Machine-learning estimates, not calculations

## zinc-blende BN, nearest-neighbor pair of a H atom at an interstitial site and Sr at a B site
ML-HSE06 results
remark: shallow levels aren't counted
ε(+2/+1) above the valence band maximum: 0.14 eV

## A-La2O3, F on O's site next to Mn on La's site
ML-estimated HSE06 results
remark: shallow levels aren't counted
0/-1 charge-state transition energy above the VBM: 3.8 eV

## sapphire (Al2O3), complex of one N atom in an interstitial position and a single Br atom replacing O at nearest-neighbour separation
ML-predicted HSE06 results
remark: shallow levels aren't counted
transition level above valence band (0/-2): 7.7 eV

## cubic In2O3, Sn_In-Ni_i pair
estimated HSE06 results
remark: shallow levels aren't counted
ε(+3/+2) referenced to the valence band edge: 1.68 eV